Estimated by a model fitted to DFT

At the ML-r²SCAN+rVV10 level, Pm-3m PrB6(111) on Pm-3m PdCu3(111) shows a work of separation of 2.34 J/m².